Estimated by a model fitted to DFT

{"compound": "Pm-3m HoRh(110) on P3221 SiO2(01-11)", "method": "ML-r²SCAN+rVV10", "remark": "this method failed a lab check: work of separation", "work of separation [J m⁻²]": 2.6}
{"compound": "P-3m1 Ta2C(0001) on P63/mmc BN(0001)", "method": "ML-r²SCAN+rVV10", "remark": "this method failed a lab check: work of separation", "work of separation [J m⁻²]": 0.6}
{"compound": "R-3m CuRhO2 (01-12)/P4_2/ncm AuBr (001) interface", "method": "ML-r²SCAN+rVV10", "work of separation [J m⁻²]": 0.5}
{"compound": "Cc Cu2SnS3 (010)/Fd-3m Ge (110) interface", "method": "ML-r²SCAN+rVV10", "work of separation [J m⁻²]": 1.8}
{"compound": "Pd (001) on top of TiSi (210)", "method": "ML-r²SCAN+rVV10", "remark": "this method has passed no lab check, and failed one on pairs that react", "work of separation [J m⁻²]": 4.2}
{"compound": "P6_3/mmc Mg3BN3 (10-10)/Fm-3m NaF (100) interface", "method": "ML-r²SCAN+rVV10", "work of separation [J m⁻²]": 0.7}
{"compound": "F-43m AlP (110)/Fdd2 PdF4 (100) interface", "method": "ML-r²SCAN+rVV10", "work of separation [J m⁻²]": 4.1}
{"compound": "Sc (0001) on top of BaO (110)", "method": "ML-r²SCAN+rVV10", "remark": "this method failed a lab check: a work of adhesion's change between two substrates", "work of separation [J m⁻²]": 2.1}
{"compound": "Ag(001) on LaB6(111) (calcium hexaboride structure)", "method": "ML-r²SCAN+rVV10", "remark": "this method has passed no lab check, and failed one on pairs that react", "work of separation [J m⁻²]": 1.4}
{"compound": "Fd-3m LaRu2 (111)/P6_3/mmc Ti (0001) interface", "method": "ML-r²SCAN+rVV10", "work of separation [J m⁻²]": 3.4}
{"compound": "P6/mmm TiB2(10-11) on P63/mmc Hf(0001)", "method": "ML-r²SCAN+rVV10", "work of separation [J m⁻²]": 4.8}
{"compound": "I4/mmm NbPd3 (001)/R-3m Bi (0001) interface", "method": "ML-r²SCAN+rVV10", "work of separation [J m⁻²]": 1.4}
{"compound": "P213 RuSi(100) on I-42d AgGaTe2(101)", "method": "ML-r²SCAN+rVV10", "work of separation [J m⁻²]": 1.4}
{"compound": "C2/m Nb2Se(001) on Fm-3m NbN(100)", "method": "ML-r²SCAN+rVV10", "work of separation [J m⁻²]": 1.4}
{"compound": "Pm-3m Ni3Si(111) on P-3m1 CaMg2Bi2(0001)", "method": "ML-r²SCAN+rVV10", "remark": "this method failed a lab check: work of separation", "work of separation [J m⁻²]": 1.9}
{"compound": "Fm-3m HoTe(100) on P4/nmm CuMnAs(100)", "method": "ML-r²SCAN+rVV10", "work of separation [J m⁻²]": 1.4}
{"compound": "I41md TaP(103) on R-3m SmSI(0001)", "method": "ML-r²SCAN+rVV10", "remark": "this method failed a lab check: work of separation", "work of separation [J m⁻²]": 0.2}
{"compound": "P6_3/mmc Ti2AlC (0001)/R-3c LaAlO3 (0001) interface", "method": "ML-r²SCAN+rVV10", "remark": "this method failed a lab check: work of separation", "work of separation [J m⁻²]": 2}
{"compound": "Fd-3m HfW2 (100)/I4_1md TaAs (001) interface", "method": "ML-r²SCAN+rVV10", "work of separation [J m⁻²]": 4.9}
{"compound": "P4/nmm LaOCl (001)/F-43m ZnS (110) interface", "method": "ML-r²SCAN+rVV10", "work of separation [J m⁻²]": 0.2}
{"compound": "Pnma Sr3SiO (100)/Immm CsS (101) interface", "method": "ML-r²SCAN+rVV10", "work of separation [J m⁻²]": 0.8}
{"compound": "P6_3mc ZnO (10-10)/R-3c RhF3 (01-12) interface", "method": "ML-r²SCAN+rVV10", "work of separation [J m⁻²]": 1.4}
{"compound": "P6_3/mmc BaAgP (10-10)/F-43m SiC (110) interface", "method": "ML-r²SCAN+rVV10", "work of separation [J m⁻²]": 1.3}
{"compound": "Pm-3m ZrRh3 (111)/R-3 CaSnO3 (0001) interface", "method": "ML-r²SCAN+rVV10", "remark": "this method failed a lab check: work of separation", "work of separation [J m⁻²]": 1.3}